Estimates, from a fitted model

For each compound: ML-estimated Young's modulus [gigapascals]; ML-estimated atomic volume [Å³ per atom]
CoNbMo 250, 14.63
YbGe2 90, 20.8
TaSb0.0196N0.9604 480, 10.88
AgO3 46, 13.10
Tl2TeP2S2O14 43, 14.64
HP3Se8 16, 26.4
GaSiMo3N 300, 13.17
MgNb2P3 220, 16.25
B0.2O0.8 (P6_3/mmc) 27, 12.24